Surrogate-model predictions

We ran ML-estimated HSE06 on the In_Hf-Cr_i complex in monoclinic HfO2 (remark: shallow levels aren't counted) and found that its E(0/-1) − E_VBM is 4.05 eV.